{"formula": "CeBa2O4", "sg": "#55", "case": "Ce vacancy diffusion, ion charge: 3, path: the easiest", "xc": "ML-r2SCAN+U on a learned potential's paths", "migration energy barrier [eV]": 2.5}